{"compound": "WSi3/a-SiO2 stack", "method": "ML-r2SCAN meta-GGA", "remark": "a learned potential made the glass; this method failed a lab check", "WF_eff [eV]": 4.4}
{"compound": "crystalline MoNbN2/a-ZrO2 stack", "method": "ML-r2SCAN meta-GGA", "remark": "a learned potential made the glass; this method failed a lab check", "WF_eff [eV]": 3.7}
{"compound": "crystalline Ti3HfC4/a-Al2O3 stack, interfacial oxygen 2 nm⁻²", "method": "ML-r2SCAN meta-GGA", "remark": "a learned potential made the glass; this method failed a lab check", "WF_eff [eV]": 3.6}
{"compound": "crystalline TaWN2/a-HfO2 stack, interfacial oxygen 7 nm⁻²", "method": "ML-r2SCAN meta-GGA", "remark": "a learned potential made the glass; this method failed a lab check", "WF_eff [eV]": 5.1}
{"compound": "SbTa on amorphous SiO2", "method": "ML-r2SCAN meta-GGA", "remark": "a learned potential made the glass; this method failed a lab check", "WF_eff [eV]": 4.6}
{"compound": "crystalline Ti3WC4/a-ZrO2 stack", "method": "ML-r2SCAN meta-GGA", "remark": "a learned potential made the glass; this method failed a lab check", "WF_eff [eV]": 4.1}
{"compound": "TaV/a-HfO2 stack", "method": "ML-r2SCAN meta-GGA", "remark": "a learned potential made the glass; this method failed a lab check", "WF_eff [eV]": 3.8}
{"compound": "crystalline W3Nb/a-Al2O3 stack, interfacial oxygen 2 nm⁻²", "method": "ML-r2SCAN meta-GGA", "remark": "a learned potential made the glass; this method failed a lab check", "WF_eff [eV]": 4.2}
{"compound": "crystalline Mo3PtC4/a-ZrO2 stack", "method": "ML-r2SCAN meta-GGA", "remark": "a learned potential made the glass; this method failed a lab check", "WF_eff [eV]": 4.3}
{"compound": "crystalline Cu3W on amorphous ZrO2 with 2 O/nm² between them", "method": "ML-r2SCAN meta-GGA", "remark": "a learned potential made the glass; this method failed a lab check", "WF_eff [eV]": 4.3}
{"compound": "crystalline NbW/a-HfO2 stack, interfacial oxygen 2 nm⁻²", "method": "ML-r2SCAN meta-GGA", "remark": "a learned potential made the glass; this method failed a lab check", "WF_eff [eV]": 3.9}
{"compound": "largely disordered LaGa/a-Al2O3 stack, interfacial oxygen 2 nm⁻²", "method": "ML-r2SCAN meta-GGA", "remark": "a learned potential made the glass; this method failed a lab check", "WF_eff [eV]": 3.2}
{"compound": "Ba3Ti/a-HfSiO4 stack", "method": "ML-r2SCAN meta-GGA", "remark": "a learned potential made the glass; this method failed a lab check", "WF_eff [eV]": 3.6}
{"compound": "Hf3Re on amorphous Al2O3", "method": "ML-r2SCAN meta-GGA", "remark": "a learned potential made the glass; this method failed a lab check", "WF_eff [eV]": 3.6}
{"compound": "crystalline CdW on amorphous Al2O3", "method": "ML-r2SCAN meta-GGA", "remark": "a learned potential made the glass; this method failed a lab check", "WF_eff [eV]": 4.0}
{"compound": "largely disordered TaZr on amorphous Al2O3 with 7 O/nm² between them", "method": "ML-r2SCAN meta-GGA", "remark": "a learned potential made the glass; this method failed a lab check", "WF_eff [eV]": 3.5}
{"compound": "PtMg/a-Al2O3 stack", "method": "ML-r2SCAN meta-GGA", "remark": "a learned potential made the glass; this method failed a lab check", "WF_eff [eV]": 3.7}
{"compound": "crystalline Ta3Zr/a-HfSiO4 stack, interfacial oxygen 2 nm⁻²", "method": "ML-r2SCAN meta-GGA", "remark": "a learned potential made the glass; this method failed a lab check", "WF_eff [eV]": 4.1}
{"compound": "MoCu/a-ZrO2 stack", "method": "ML-r2SCAN meta-GGA", "remark": "a learned potential made the glass; this method failed a lab check", "WF_eff [eV]": 4.0}
{"compound": "Os3Sr/a-Al2O3 stack", "method": "ML-r2SCAN meta-GGA", "remark": "a learned potential made the glass; this method failed a lab check", "WF_eff [eV]": 3.3}
{"compound": "crystalline NbTaC2 on amorphous Al2O3", "method": "ML-r2SCAN meta-GGA", "remark": "a learned potential made the glass; this method failed a lab check", "WF_eff [eV]": 3.9}
{"compound": "Cr3Pt on amorphous ZrO2", "method": "ML-r2SCAN meta-GGA", "remark": "a learned potential made the glass; this method failed a lab check", "WF_eff [eV]": 4.3}
{"compound": "crystalline NbW/a-HfSiO4 stack, interfacial oxygen 2 nm⁻²", "method": "ML-r2SCAN meta-GGA", "remark": "a learned potential made the glass; this method failed a lab check", "WF_eff [eV]": 4.2}
{"compound": "NbW/a-SiO2 stack", "method": "ML-r2SCAN meta-GGA", "remark": "a learned potential made the glass; this method failed a lab check", "WF_eff [eV]": 4.0}
{"compound": "crystalline W3YN4/a-HfO2 stack, interfacial oxygen 2 nm⁻²", "method": "ML-r2SCAN meta-GGA", "remark": "a learned potential made the glass; this method failed a lab check", "WF_eff [eV]": 4.0}
{"compound": "BeZr/a-Al2O3 stack", "method": "ML-r2SCAN meta-GGA", "remark": "a learned potential made the glass; this method failed a lab check", "WF_eff [eV]": 3.6}
{"compound": "In3Al on amorphous HfO2", "method": "ML-r2SCAN meta-GGA", "remark": "a learned potential made the glass; this method failed a lab check", "WF_eff [eV]": 3.7}
{"compound": "NiCa/a-Al2O3 stack", "method": "ML-r2SCAN meta-GGA", "remark": "a learned potential made the glass; this method failed a lab check", "WF_eff [eV]": 3.3}
{"compound": "crystalline RhRu/a-Al2O3 stack", "method": "ML-r2SCAN meta-GGA", "remark": "a learned potential made the glass; this method failed a lab check", "WF_eff [eV]": 4.9}
{"compound": "crystalline Ti3AlC4/a-HfO2 stack", "method": "ML-r2SCAN meta-GGA", "remark": "a learned potential made the glass; this method failed a lab check", "WF_eff [eV]": 3.5}
{"compound": "CaHf on amorphous Al2O3 with 7 O/nm² between them", "method": "ML-r2SCAN meta-GGA", "remark": "a learned potential made the glass; this method failed a lab check", "WF_eff [eV]": 3.1}
{"compound": "Ga3Nb/a-SiO2 stack", "method": "ML-r2SCAN meta-GGA", "remark": "a learned potential made the glass; this method failed a lab check", "WF_eff [eV]": 4.3}